Machine-learning estimates, not calculations

ML-predicted HSE06 gives substitutional rhenium on the gallium site neighboring substitutional hafnium on the gallium site in α-gallium nitride (remark: shallow levels aren't counted) a (3+/2+) triple donor level above the valence band of 1.08 eV. ML-predicted HSE06 predicts that Au on Ge's site next to In on Si's site in zinc-blende SiGe (F-43m) (an ordered alloy) (remark: shallow levels aren't counted) has a (0/1-) acceptor level above the valence band of 0.36 eV. estimated HSE06 predicts that a fluorine interstitial neighboring substitutional tin on the gallium site in beta-gallium(III) oxide (remark: shallow levels aren't counted) has a (1+/0) donor level above the valence band of 0.78 eV. surrogate HSE06 gives an oxygen vacancy neighboring substitutional silver on the germanium site in argutite (germania) (remark: shallow levels aren't counted) a (1-/3-) transition level above the valence band of 3.61 eV. estimated HSE06 gives substitutional lutetium on the hafnium site neighboring substitutional lanthanum on the hafnium site in ferroelectric orthorhombic hafnia (remark: shallow levels aren't counted) a (0/2-) transition level above the valence band of 1.09 eV. ML-predicted HSE06 predicts that Li on Mo's site next to Se on S's site in 2H-MoS2 (P63/mmc) (remark: shallow levels aren't counted) has a (1-/2-) double acceptor level above the valence band of 0.78 eV. ML-estimated HSE06 gives La on Zr's site next to interstitial Li in HfZrO4 (Pc) (an ordered alloy) (remark: shallow levels aren't counted) a (1+/0) donor level above the valence band of 0.62 eV. ML-predicted HSE06 gives a sodium interstitial neighboring a hydrogen interstitial in periclase (magnesium oxide) (remark: shallow levels aren't counted) a (2+/0) transition level above the valence band of 4.33 eV. ML-HSE06 predicts that In on Si's site next to Zn on Si's site in diamond cubic Si (Fd-3m) (remark: shallow levels aren't counted) has a (1+/0) donor level above the valence band of 0.01 eV. ML-estimated HSE06 predicts that substitutional zinc on the aluminum site neighboring substitutional rhenium on the aluminum site in sapphire (aluminum oxide) (remark: shallow levels aren't counted) has a (0/1-) acceptor level above the valence band of 5.18 eV. ML-HSE06 gives a hydrogen interstitial neighboring substitutional chlorine on the nitrogen site in wurtzite aluminum nitride (P63mc) (remark: shallow levels aren't counted) a (1+/1-) transition level above the valence band of 5.39 eV. ML-HSE06 gives Ta on Zr's site next to Zr on O's site in monoclinic ZrO2 (P21/c) (remark: shallow levels aren't counted) a (1+/0) donor level above the valence band of 4.17 eV.